Machine-learning estimates for possibly hypothetical materials (not calculations):

At the ML-r²SCAN+rVV10 with HSE06 band edges level, a magnesium antisite on the tellurium site in Al2MgTe4 (Pna21) (remark: further charges may be stable) shows an ε(0/-) − E_v of 1.97 eV.